Machine-learning estimates for real and hypothetical materials:

When Mg2CdF6 in Pnnm is calculated with ML-HSE06, the optical dielectric constant is 2.0.
When ThCl2F2 in I41/a is calculated with ML-HSE06, the optical dielectric constant is 3.2.
When BaGa2GeO6 in C2/c is calculated with ML-HSE06, the optical dielectric constant is 3.0.
When Sr5Sc10S12O8 in P-4m2 is calculated with ML-r2SCAN, the electronic dielectric permittivity ε_el (r2SCAN meta-GGA) is 5.5.
We ran ML-HSE06 on KCo3Fe(PO4)3 in Pnnm and found that its optical dielectric constant is 2.9.
When Mn6TiO12 in P-1 is calculated with ML-HSE06, the optical dielectric constant is 6.4.
When YTlS2 in Pnma is calculated with ML-r2SCAN, the optical dielectric constant is 6.9.
When CoFeNiO4 in Imma is calculated with ML-HSE06, the optical dielectric constant is 5.5.
We ran ML-HSE06, on the structure from r2SCAN on Gd2W2O9 in P1 and found that its HSE06 electronic dielectric constant is 4.4.
When Ba2LaBiO6 in R-3 is calculated with ML-HSE06, the optical dielectric constant is 4.1.
We ran ML-HSE06 on MgAs10 in Cmc21 and found that its optical dielectric constant is 10.
We ran ML-r2SCAN+U and HSE06 on Sr4Ni2O7 in C2/c and found that its optical dielectric constant is 4.5.
We ran ML-r2SCAN on Li2Ca2Ti5O13 in P-1 and found that its electronic dielectric permittivity ε_el (r2SCAN meta-GGA) is 4.4.
When Ac2HfO5 in Pnma is calculated with ML-r2SCAN, the electronic dielectric permittivity ε_el (r2SCAN meta-GGA) is 3.9.
We ran ML-r2SCAN on CaMgMo2O8 in I-4m2 and found that its electronic dielectric permittivity ε_el (r2SCAN meta-GGA) is 3.4.
When BeAl2Te3Se in P1 is calculated with ML-HSE06, the optical dielectric constant is 6.7.
We ran ML-r2SCAN on Sr2TaN3 in C2/c and found that its optical dielectric constant is 5.2.
When K3RbSc2P4S14 in P21 is calculated with ML-r2SCAN and r2SCAN+rVV10, the optical dielectric constant is 4.2.
When Cu2CdGeS4 in Pmn21 is calculated with ML-r2SCAN, the electronic dielectric permittivity ε_el (r2SCAN meta-GGA) is 7.8.
We ran ML-r2SCAN+U and HSE06 on Al2CrO4 in Cmmm and found that its optical dielectric constant is 3.5.
When MoO3 in Pbcm is calculated with ML-HSE06, the optical dielectric constant is 4.8.
When SrInAsO in P63mc is calculated with ML-r2SCAN, the electronic dielectric permittivity ε_el (r2SCAN meta-GGA) is 7.0.
We ran ML-r2SCAN on YOF in P4/nmm and found that its optical dielectric constant is 3.3.
We ran ML-r2SCAN on MgTe3O6 in Cmmm and found that its optical dielectric constant is 4.9.